Estimates for ideal, clean interfaces

Crystal	Functional	Remark	Result
ZrTe2(0001) [P-3m1]/Ag3PSe4(010) [Pmn21]	ML-predicted r2SCAN+rVV10	this method failed a lab check: work of separation	work of separation per unit area 0.29 J m⁻²
VIr3(100) [Pm-3m]/ScGe2(010) [Cmcm]	ML-predicted r2SCAN+rVV10	-	work of separation per unit area 5.28 J m⁻²
TaN-terminated Ta2N(11−21) with a Pd(001) overlayer	ML-predicted r2SCAN+rVV10	this method has passed no lab check, and failed one on pairs that react	interface separation energy 4.65 J m⁻²
P63/mcm Ti5Si3(10-10) on I4/mmm Hf3Te2(001)	ML-predicted r2SCAN+rVV10	-	work of separation per unit area 1.84 J m⁻²
Cmcm YGe(001) on Im-3m Ta(110)	ML-predicted r2SCAN+rVV10	-	work of separation per unit area 2.93 J m⁻²
Nb4O5(101) [P42/nmc]/CdBr2(0001) [P63mc]	ML-predicted r2SCAN+rVV10	this method failed a lab check: work of separation	work of separation per unit area 0.68 J m⁻²
FeAl6(001) [Cmcm]/AlInAs2(100) [P-4m2] [zincblende (110)]	ML-predicted r2SCAN+rVV10	this method failed a lab check: work of separation	work of separation per unit area 1.28 J m⁻²
YGe3(001) [Cmcm]/MoC(10-10) [P-6m2]	ML-predicted r2SCAN+rVV10	-	work of separation per unit area 2.77 J m⁻²
Sb2O3(100) with a Tl(0001) overlayer	ML-predicted r2SCAN+rVV10	this method failed a lab check: a work of adhesion's change between two substrates	interface separation energy 0.22 J m⁻²
YN(100) [Fm-3m]/NaErS2(10-14) [R-3m]	ML-predicted r2SCAN+rVV10	-	work of separation per unit area 0.73 J m⁻²
P-6m2 MoP(10-10) on Cmcm TaB(111)	ML-predicted r2SCAN+rVV10	-	work of separation per unit area 3.54 J m⁻²
TaB2(10-11) [P6/mmm]/Hf2S(0001) [P63/mmc]	ML-predicted r2SCAN+rVV10	-	work of separation per unit area 4.4 J m⁻²